Approximate values from a learned model for known or invented materials:

Calculations on ZrAs on Si(111), with segregated N with ML-r²SCAN yield an interface energy of 0.27 J/m².
Calculations on PtCoO2 on Ga2AsP(001) with ML-r²SCAN yield an interface energy of -1.71 J/m².